# Estimates from a network trained on simulations for real and hypothetical materials

We ran ML-HSE06 with spin–orbit coupling on the Zn<sub>0.1875</sub>Mg<sub>0.8125</sub>S/Ge interface on InP<sub>0.9375</sub>Sb<sub>0.0625</sub>(110) (remark: this method failed a lab check) and found that its valence-band edge of the first layer above that of the second layer is -2.33 eV. When the InAs<sub>0.375</sub>P<sub>0.625</sub>/CdS<sub>0.75</sub>Se<sub>0.25</sub> interface on Zn<sub>0.25</sub>Cd<sub>0.75</sub>Se(001) is calculated with ML-HSE06 with spin–orbit coupling (remark: this method failed a lab check), the valence-band edge of the first layer above that of the second layer is 0.89 eV. When Si0.15625Ge0.84375/Si on Ge(001) is calculated with ML-HSE06 with spin–orbit coupling (remark: this method failed a lab check), the valence-band edge of the first layer above that of the second layer is 0.42 eV. We ran ML-HSE06 with spin–orbit coupling on the InP/In<sub>0.25</sub>Al<sub>0.75</sub>As interface on In<sub>0.0625</sub>Al<sub>0.9375</sub>P(001) (remark: this method failed a lab check) and found that its valence-band edge of the first layer above that of the second layer is -0.01 eV. When the InAs<sub>0.1875</sub>P<sub>0.8125</sub>/In<sub>0.5</sub>Ga<sub>0.5</sub>As interface on InP(110) is calculated with ML-HSE06 with spin–orbit coupling (remark: this method failed a lab check), the valence-band edge of the first layer above that of the second layer is -0.31 eV. When the MgS<sub>0.9375</sub>Se<sub>0.0625</sub>/Al<sub>0.25</sub>Ga<sub>0.75</sub>As<sub>0.4375</sub>P<sub>0.5625</sub> interface on In<sub>0.125</sub>Ga<sub>0.875</sub>As(001) is calculated with ML-HSE06 with spin–orbit coupling (remark: this method failed a lab check), the valence-band edge of the first layer above that of the second layer is -2.14 eV. We ran ML-HSE06 with spin–orbit coupling on the AlAs<sub>0.6875</sub>Sb<sub>0.3125</sub>/In<sub>0.125</sub>Al<sub>0.875</sub>Sb interface on GaSb(110) (remark: this method failed a lab check) and found that its valence-band edge of the first layer above that of the second layer is -0.36 eV. When the In<sub>0.125</sub>Al<sub>0.4375</sub>Ga<sub>0.4375</sub>P/GaAs<sub>0.625</sub>P<sub>0.375</sub> interface on Al<sub>0.25</sub>Ga<sub>0.75</sub>P(001) is calculated with ML-HSE06 with spin–orbit coupling (remark: this method failed a lab check), the valence-band edge of the first layer above that of the second layer is -0.67 eV. We ran ML-HSE06 with spin–orbit coupling on the In<sub>0.125</sub>Ga<sub>0.875</sub>As/In<sub>0.6875</sub>Al<sub>0.3125</sub>P interface on Al<sub>0.0625</sub>Ga<sub>0.9375</sub>As(001) (remark: this method failed a lab check) and found that its valence-band edge of the first layer above that of the second layer is 0.61 eV. We ran ML-HSE06 with spin–orbit coupling on the Hg<sub>0.1875</sub>Zn<sub>0.75</sub>Cd<sub>0.0625</sub>Te/GaAs<sub>0.3125</sub>Sb<sub>0.6875</sub> interface on GaAs(001) (remark: this method failed a lab check) and found that its valence-band edge of the first layer above that of the second layer is -0.30 eV. When InAs/GaAs0.4375Sb0.5625 on InAs(001) is calculated with ML-HSE06 with spin–orbit coupling (remark: this method failed a lab check), the valence-band edge of the first layer above that of the second layer is -0.47 eV. We ran ML-HSE06 with spin–orbit coupling on the ZnSe/Si<sub>0.6875</sub>Ge<sub>0.3125</sub> interface on Zn<sub>0.25</sub>Mg<sub>0.75</sub>S(001) (remark: this method failed a lab check) and found that its valence-band edge of the first layer above that of the second layer is -0.94 eV. When Mg0.0625Zn0.9375O/AlN on Al0.1875Ga0.8125N(0001) is calculated with ML-HSE06 with spin–orbit coupling (remark: this method failed a lab check), the valence-band edge of the first layer above that of the second layer is 0.65 eV. When the Al<sub>0.8125</sub>Ga<sub>0.1875</sub>As<sub>0.0625</sub>Sb<sub>0.9375</sub>/Al<sub>0.375</sub>Ga<sub>0.625</sub>Sb interface on InAs<sub>0.6875</sub>Sb<sub>0.3125</sub>(001) is calculated with ML-HSE06 with spin–orbit coupling (remark: this method failed a lab check), the valence-band edge of the first layer above that of the second layer is -0.23 eV. When In0.4375Al0.5625As/In0.8125Ga0.1875As0.0625P0.9375 on InP(001) is calculated with ML-HSE06 with spin–orbit coupling (remark: this method failed a lab check), the valence-band edge of the first layer above that of the second layer is 0.07 eV. We ran ML-HSE06 with spin–orbit coupling on the GaAs<sub>0.5</sub>Sb<sub>0.5</sub>/Al<sub>0.3125</sub>Ga<sub>0.6875</sub>Sb interface on InAs(001) (remark: this method failed a lab check) and found that its valence-band edge of the first layer above that of the second layer is 0.01 eV. We ran ML-HSE06 with spin–orbit coupling on Si0.5Ge0.5/AlAs0.6875Sb0.3125 on Si0.1875Ge0.8125(001) (remark: this method failed a lab check) and found that its valence-band edge of the first layer above that of the second layer is 0.19 eV. When In0.625Al0.375As/Hg0.3125Zn0.6875S0.5Se0.5 on MgS0.75Te0.25(001) is calculated with ML-HSE06 with spin–orbit coupling (remark: this method failed a lab check), the valence-band edge of the first layer above that of the second layer is 0.61 eV. When GaSb/In0.4375Al0.5625As0.5625Sb0.4375 on AlAs0.0625Sb0.9375(001) is calculated with ML-HSE06 with spin–orbit coupling (remark: this method failed a lab check), the valence-band edge of the first layer above that of the second layer is 0.51 eV. We ran ML-HSE06 with spin–orbit coupling on the In<sub>0.6875</sub>Ga<sub>0.3125</sub>P/Al<sub>0.875</sub>Ga<sub>0.125</sub>As interface on GaAs(001) (remark: this method failed a lab check) and found that its valence-band edge of the first layer above that of the second layer is 0.08 eV. When the Zn<sub>0.5</sub>Cd<sub>0.5</sub>Se/AlAs<sub>0.3125</sub>Sb<sub>0.6875</sub> interface on In<sub>0.125</sub>Al<sub>0.875</sub>Sb(001) is calculated with ML-HSE06 with spin–orbit coupling (remark: this method failed a lab check), the valence-band edge of the first layer above that of the second layer is -0.86 eV. When the In<sub>0.75</sub>Ga<sub>0.25</sub>As/In<sub>0.125</sub>Ga<sub>0.875</sub>Sb interface on AlAs<sub>0.375</sub>Sb<sub>0.625</sub>(001) is calculated with ML-HSE06 with spin–orbit coupling (remark: this method failed a lab check), the valence-band edge of the first layer above that of the second layer is -0.77 eV. When the In<sub>0.8125</sub>Ga<sub>0.1875</sub>As/Zn<sub>0.1875</sub>Cd<sub>0.8125</sub>Se<sub>0.5625</sub>Te<sub>0.4375</sub> interface on InP(001) is calculated with ML-HSE06 with spin–orbit coupling (remark: this method failed a lab check), the valence-band edge of the first layer above that of the second layer is 0.25 eV. We ran ML-HSE06 with spin–orbit coupling on the In<sub>0.1875</sub>Al<sub>0.8125</sub>Sb/ZnSe interface on InP(110) (remark: this method failed a lab check) and found that its valence-band edge of the first layer above that of the second layer is 1.52 eV.